All values below are estimates from a machine-learned model of what the named method would give, not calculations or measurements. Some random noise has been added.

Evaluating the work of adhesion (energy per area to part the interface into relaxed surfaces, leaving the impurity where the energy is lower) for the Fe(110)/HfC(001) (rock salt structure) interface with 12.0 atoms/nm² of N (remark: not checked against measurements) with ML-r2SCAN gives 2.0 J/m2.
The ML-r2SCAN functional places the segregation energy per dopant atom for an extra Cl atom between lattice sites where Li meets Si(111) (remark: an idealized interface) at about -7.0 eV.
With the ML-r2SCAN+rVV10 functional, the separation energy per unit area (after relaxation, impurity kept on the side that minimizes the energy) for Ag(001) on TaN(10-10) (tungsten carbide structure) with H at an areal density of 4.3 nm^-2 trapped beneath the film (remark: this method has passed no lab check, and failed one on pairs that react) works out to 0.6 J/m².
For Li3PO4(110) (lithiophosphate structure) covered first with Cl at a dose of 2.6e14 cm^-2 and then with Rh(111) (remark: this method failed a lab check: a work of adhesion's change between two substrates), we find the ML-r2SCAN+rVV10 work of separation (relaxed separated slabs minus the joined interface, per unit area, with the impurity on its preferred side) to be 0.43 J/m2.
Using ML-HSE06, we find that the binding energy (drop in energy from two distant neutral defects to one neutral pair) for the H_i defect and F occupying one O site in adjacent positions in the tetragonal SrTiO3 lattice is about 0.5 eV.
The ML-r2SCAN data give the relaxed film-substrate work of separation for Bi(0001) on W-ended CuAl2-type W2B(001) with 4.9 Mg atoms per square nanometre where the two meet (remark: not checked against measurements) as 1.8 J/m2.
The ML-r2SCAN number for the work of separation after relaxation of an overlayer of Ni(111) on PtCoO2(01-12) (delafossite structure) with Al impurities at 1.2e15 cm⁻² at the buried interface (remark: not checked against measurements) is about 3.32 J/m².
We consider the nearest-neighbour configuration of the N_i defect and C at a site normally held by Si in silicon, for which the ML-HSE06 defect binding energy (pair and separate parts all uncharged, positive means bound) is about 0.77 eV.
ML-HSE06 pair binding energy (neutral charge states, negative if unbound) for the nearest-neighbour configuration of Br substituting for Ge and one Cu atom in an interstitial position in Ge (Fd-3m): 1.69 eV.
The ML-HSE06 value of the binding energy (cost of moving the two defects far apart, all species neutral) for the first-neighbour pair formed by an extra Co atom between lattice sites and Sr substituting for Si in SiGe (F-43m) is 1.9 eV.
For a pair of adjacent defects in monolayer WS2 comprising an adsorbed Al atom and a single Co adatom, ML-HSE06 gives the neutral-state binding energy as about 1.7 eV.
In ML-HSE06, the pair binding energy (energy of the isolated neutral defects minus that of the neutral pair) associated with an interstitial Pd atom paired with Sc at a site normally held by Si at nearest-neighbour distance in SiGe (F-43m) is 1.82 eV.
ML-HSE06 predicts the binding energy (drop in energy from two distant neutral defects to one neutral pair) for a pair of adjacent defects in silicon comprising Br at a site normally held by Si and a substitutional Li atom to be 3.6 eV.
The ML-HSE06 result for the neutral-interstitial binding energy of Sc at an interstitial site attached to the C4V complex in silicon is 6.05 eV.
Q: What is the ML-HSE06 neutral-pair binding energy for Mo at a site normally held by Si with substitutional Pd on the Si site as its nearest neighbour in SiC (P63mc)? A: about 1.7 eV.
Within ML-r2SCAN, the minimum segregation energy (interface minus semiconductor interior, at the most favourable site) for a single N atom replacing Si at an interface site in the Ti3Pt5/Si(110) stack (remark: an idealized interface) comes to -2.0 eV.
Note that the ML-HSE06 neutral complex binding energy for Cl at a site normally held by P in the first coordination shell of interstitial Au in zinc-blende InP is 1.4 eV.
